Learned estimates of DFT results for real and hypothetical materials.

amorphous Ni75Al13Y12 oxide | ML-r²SCAN+rVV10 (remark: a learned potential made the glass) | mass density (ρ) 5.23 g/cc
amorphous HfO2–SrO–SiO2 (72 mol% HfO2, 17 mol% SrO, 11 mol% SiO2) | ML-r²SCAN+rVV10 (remark: a learned potential made the glass) | mass density (ρ) 7.75 g/cc